Task: estimate the ML-r²SCAN result for KIF4 (potassium tetrafluoroiodate(III)) (space group I4/mcm).
Answer: valence-band separation E_v1 − E_v2 0.001 eV